Rough figures, taken from calculations and perturbed at random

monoclinic HfO2 in P21/c, F on O's site next to a vacancy of Hf
functional: approximate HSE06
remark: the host may rearrange around F_O–v_Hf(+2); a lower state of F_O–v_Hf(+2) may be missing; v_Hf(+1) can rearrange into a lower defect; the host may rearrange around v_Hf(+1); a lower state of v_Hf(+1) may be missing
binding energy associated with F_O(+1) + v_Hf(+1) → F_O–v_Hf(+2): 0.19 eV

4H-SiC, Be at a Si site paired with Cl at a C site
functional: approximate HSE06
binding energy of the pair in charge state -1: 3.04 eV